Surrogate-model predictions

formula & space group & system & functional & result \\
\hline
Ga1 In1 O4 Zn1 & #10 & complex of N on the O site and Mn on the In site (N_O–Mn_In), ordered alloy & ML-estimated HSE & binding energy Eb (energy cost of separating the pair) for Mn_In^• + N_O^•••• → (Mn_In–N_O)^••••• -0.13 eV \\
Mg1 O1 & - & complex of the Fe interstitial and Al on the Mg site (Fe_i–Al_Mg) & ML-HSE & binding energy Eb (energy cost of separating the pair) for p-type limit, EF = Ev -1.12 eV \\
tetragonal SrTiO3 & - & complex of a vacant Ti site and B on the Ti site (Va_Ti–B_Ti) & ML-predicted HSE & binding energy Eb (energy cost of separating the pair) for B_Ti^× + Va_Ti^× → (B_Ti–Va_Ti)^× 0.71 eV \\
Si & - & complex of substitutional Pd and substitutional C (Pd_Si–C_Si) & surrogate HSE & binding energy Eb (energy cost of separating the pair) for C_Si^× + Pd_Si′ → (C_Si–Pd_Si)′ 0.52 eV \\
cubic Sc2O3 & #206 & complex of Mg on the Sc site and Ga on the Sc site (Mg_Sc–Ga_Sc) & surrogate HSE & binding energy Eb (energy cost of separating the pair) for Ga_Sc^× + Mg_Sc^× → (Ga_Sc–Mg_Sc)^× 0.24 eV \\
alpha-Al2O3 & #167 & complex of W on the Al site and In on the Al site (W_Al–In_Al) & estimated HSE & binding energy Eb (energy cost of separating the pair) for In_Al^× + W_Al^•• → (In_Al–W_Al)^•• 0.02 eV \\
Ga1 N1 & - & complex of the F interstitial and Te on the N site (F_i–Te_N) & surrogate HSE & binding energy Eb (energy cost of separating the pair) for n-type limit, EF = Ec 0.88 eV \\
α-quartz SiO2 & #154 & complex of the Li interstitial and Nb on the Si site (Li_i–Nb_Si) & ML-estimated HSE & binding energy Eb (energy cost of separating the pair) for Nb_Si^× + Li_i^• → (Nb_Si–Li_i)^• 0.27 eV \\
beta-Si3N4 & - & complex of the K interstitial and the H interstitial (K_i–H_i) & estimated HSE & binding energy Eb (energy cost of separating the pair) for H_i′ + K_i^• → (H_i–K_i)^× 1.24 eV \\
monoclinic ZrO2 & #14 & complex of a vacant Zr site and Li on the Zr site (Va_Zr–Li_Zr) & ML-predicted HSE & binding energy Eb (energy cost of separating the pair) for Li_Zr′′′ + Va_Zr′′′′ → (Li_Zr–Va_Zr)′′′′′′′ -1.4 eV \\
beta-Ga2O3 & #12 & complex of S on the O site and Mo on the Ga site (S_O–Mo_Ga) & ML-HSE & binding energy Eb (energy cost of separating the pair) for Mo_Ga^••• + S_O^× → (Mo_Ga–S_O)^••• -0.1 eV \\
Hf1 O4 Zr1 & #7 & complex of Ga on the Zr site and Ag on the Zr site (Ga_Zr–Ag_Zr), ordered alloy & ML-predicted HSE & binding energy Eb (energy cost of separating the pair) for Ag_Zr′ + Ga_Zr^× → (Ag_Zr–Ga_Zr)′ 0.86 eV \\
sinoite (Si2N2O) & - & complex of a vacant Si site and Nb on the Si site (Va_Si–Nb_Si) & surrogate HSE & binding energy Eb (energy cost of separating the pair) for neutral pair from neutral constituents 2.99 eV \\
O1 Zn1 & - & complex of the vanadium interstitial and S on the O site & ML-HSE & binding energy Eb (energy cost of separating the pair) for S_O^× + vanadium_i^•• → (S_O–vanadium_i)^•• 0.08 eV \\
Ge & - & complex of the Li interstitial and substitutional Sb (Li_i–Sb_Ge) & ML-predicted HSE & binding energy Eb (energy cost of separating the pair) for EF = Ev + Eg/2 -0.3 eV \\
baddeleyite-type HfO2 & - & complex of the Be interstitial and Ti on the Hf site (Be_i–Ti_Hf) & surrogate HSE & binding energy Eb (energy cost of separating the pair) for Ti_Hf′ + Be_i^•• → (Ti_Hf–Be_i)^• 1.13 eV \\
molybdenite (MoS2) & #194 & complex of the Na interstitial and a S-on-Mo antisite (Na_i–S_Mo) & surrogate HSE & binding energy Eb (energy cost of separating the pair) for p-type limit, EF = Ev 0.27 eV \\
zincblende SiGe & - & complex of Sn on the Ge site and Au on the Ge site (Sn_Ge–Au_Ge), ordered alloy & ML-estimated HSE & binding energy Eb (energy cost of separating the pair) for neutral pair from neutral constituents 0.12 eV \\
rhombohedral LaAlO3 & R-3c & Be on Al's site next to interstitial Fe & ML-estimated HSE & binding energy Eb (energy cost of separating the pair) for Be_Al′ + Fe_i^•• → (Be_Al–Fe_i)^• 1.16 eV \\
2H-WS2 & P63/mmc & Sn on W's site next to Sn on W's site & estimated HSE & binding energy Eb (energy cost of separating the pair) for neutral pair from neutral constituents -0.09 eV \\
c-BN & - & complex of Sn on the B site and C on the N site (Sn_B–C_N) & ML-predicted HSE & binding energy Eb (energy cost of separating the pair) for C_N′ + Sn_B^• → (C_N–Sn_B)^× 1.25 eV \\
As1 Ga1 & - & complex of a vacant Ga site and Mo on the Ga site (Va_Ga–Mo_Ga) & estimated HSE & binding energy Eb (energy cost of separating the pair) for n-type limit, EF = Ec 0.29 eV \\
cubic BAs & F-43m & Hf on B's site next to interstitial C & ML-estimated HSE & binding energy Eb (energy cost of separating the pair) for Hf_B^• + C_i^× + e⁻ → (Hf_B–C_i)^× 0.5 eV \\
hafnon (HfSiO4) & - & complex of Zn on the Si site and As on the O site (Zn_Si–As_O) & ML-predicted HSE & binding energy Eb (energy cost of separating the pair) for As_O^• + Zn_Si′′ → (As_O–Zn_Si)′ 1.75 eV \\
alpha-SnO & - & complex of Zn on the Sn site and C on the Sn site (Zn_Sn–C_Sn) & estimated HSE & binding energy Eb (energy cost of separating the pair) for C_Sn^× + Zn_Sn^× → (C_Sn–Zn_Sn)^× 0.74 eV \\
A-type La2O3 & - & complex of Nb on the La site and F on the O site (Nb_La–F_O) & ML-HSE & binding energy Eb (energy cost of separating the pair) for F_O^• + Nb_La^• → (F_O–Nb_La)^•• 0.1 eV \\
zircon-type ZrSiO4 & - & complex of Mg on the Zr site and As on the Si site (Mg_Zr–As_Si) & surrogate HSE & binding energy Eb (energy cost of separating the pair) for As_Si^• + Mg_Zr^• → (As_Si–Mg_Zr)^•• 0.05 eV \\
4H-SiC & P63mc & Ti on Si's site next to vanadium (V, which isn't a vacancy) on Si's site & ML-estimated HSE & binding energy Eb (energy cost of separating the pair) for n-type limit, EF = Ec 0.06 eV \\
α-quartz GeO2 & - & complex of Na on the Ge site and Mo on the Ge site (Na_Ge–Mo_Ge) & ML-estimated HSE & binding energy Eb (energy cost of separating the pair) for neutral pair from neutral constituents 4.59 eV \\
bixbyite In2O3 & - & complex of Sc on the In site and Mg on the In site (Sc_In–Mg_In) & ML-predicted HSE & binding energy Eb (energy cost of separating the pair) for Mg_In^• + Sc_In^× → (Mg_In–Sc_In)^• 0.46 eV \\
anatase (TiO2) & - & complex of Nb on the Ti site and As on the Ti site (Nb_Ti–As_Ti) & ML-estimated HSE & binding energy Eb (energy cost of separating the pair) for As_Ti^• + Nb_Ti^• → (As_Ti–Nb_Ti)^•• 0.02 eV \\
In1 P1 & - & complex of the O interstitial and C on the P site (O_i–C_P) & ML-predicted HSE & binding energy Eb (energy cost of separating the pair) for neutral pair from neutral constituents 0.44 eV \\